Crystal; Theory; Remark; DC dielectric constant
amorphous Si0.44Hf0.38Zr0.18O1.71N0.19; ML-r2SCAN; a learned potential made the glass; 11.9